Output of a DFT surrogate (not calculations):

With ML-r2SCAN+rVV10, we obtain for glassy Hf0.68Ta0.23Si0.09O2.12 (remark: a learned potential made the glass) a modulus of elasticity in tension of 127 GPa.
Calculations on the junction between MgS0.4375Se0.5625 and InP, coherently strained to (001)-oriented Cd0.375Mg0.625S0.125Se0.6875Te0.1875 with ML-HSE06 with spin–orbit coupling (remark: this method failed a lab check) yield a ΔE_v (MgS0.4375Se0.5625 relative to InP) of -1.4 eV.
Calculations on the LiPaPN (111) surface (space group No. 129) with ML-GGA-PBEsol yield a VBM depth below vacuum of 3.7 eV.
Calculations on Ba5Al2Se8 (space group Cmce) with ML-r2SCAN+rVV10 (remark: without LO-TO splitting) yield a highest optical phonon frequency at Γ of 406 cm^-1.
With ML-r2SCAN meta-GGA, we obtain for RbBeF3 (space group Pnma) a hole mass of 19 mₑ.
With ML-HSE06 hybrid DFT, we obtain for glassy Se0.38As0.25Te0.21Ge0.11Si0.05 (remark: a learned potential made the glass) an estimated band gap (tail states excluded) of 1.9 eV.
Calculations on single-layer GaS contacted by Nb(110) with ML-r2SCAN+rVV10 yield a rigid work of separation of 4.6 J m⁻².
Calculations on the Pd4CuIn (20-1) surface (space group No. 12) with ML-r2SCAN meta-GGA yield a vacuum work function of 4.7 eV.
Calculations on rhombohedral InSe(0001)/cubic SiC2N4(111) with ML-r2SCAN+rVV10 with HSE06 band edges yield a ΔE_v (InSe relative to SiC2N4) of 0.8 eV.
With ML-r2SCAN meta-GGA, we obtain for melt-quenched amorphous Mo0.66Fe0.34 (remark: a learned potential made the glass) a formation energy E_f of 0.3 eV/atom.
Calculations on K2MoO2(P2O7) (space group C2/c) with ML-HSE06 hybrid DFT yield an electronic dielectric constant of 2.6.
With ML-r2SCAN meta-GGA, we obtain for the Mg4Ga2Al (101) surface (space group No. 2) a surface formation energy of 0.7 J m⁻².